Estimates for ideal, clean interfaces

formula & theory & remark & work of separation [J/m²] \\
\hline
half-Heusler DyNiSb(110) with a hexagonal Pt$_{2}$Ge(11$\bar{2}$1) overlayer & ML-estimated r2SCAN+rVV10 & this method failed a lab check: work of separation & 2.43 \\
MAX-phase Ti$_{2}$GaN(10$\bar{1}$0) with an orthorhombic ZrTe$_{5}$(010) overlayer & ML-estimated r2SCAN+rVV10 & - & 0.71 \\
zinc-blende AlSb(110) with a rhombohedral LaAlO$_{3}$(10$\bar{1}$4) overlayer & ML-estimated r2SCAN+rVV10 & - & 1.34 \\
palmierite-type Ba$_{3}$P$_{2}$O$_{8}$(01$\bar{1}$5) with a tetragonal Cu$_{2}$CdGeSe$_{4}$(103) overlayer & ML-estimated r2SCAN+rVV10 & - & 0.73 \\
P-3m1 HfSe2(0001) on F-43m GaN(100) & ML-estimated r2SCAN+rVV10 & - & 0.57 \\
trigonal CaZn$_{2}$As$_{2}$(10$\bar{1}$1) with a marcasite-type NiSb$_{2}$(010) overlayer & ML-estimated r2SCAN+rVV10 & this method failed a lab check: work of separation & 0.55 \\
cubic Fe$_{3}$O$_{4}$(100) with a cubic NiAl(110) overlayer & ML-estimated r2SCAN+rVV10 & - & 1.96 \\
cubic CuI(110) with a bcc Cr(110) overlayer & ML-estimated r2SCAN+rVV10 & this method failed a lab check: work of separation & 1.6 \\